Neural-network predictions for known or invented materials:

B24H30Cl2N6Pd (P-1); ML-r²SCAN+rVV10; predicted E_gap: 2.51 eV
SmCo₂Ga (Pmma, orthorhombic); ML-DFT (r2SCAN) (remark: 4f levels left out); predicted E_gap: 0.00 eV
CaNi₂Sc₃ (Cmcm, orthorhombic); ML-DFT (r2SCAN); predicted E_gap: 0.00 eV
Na2LiTl3I6 (C2/m); ML-r²SCAN+rVV10; predicted E_gap: 2.91 eV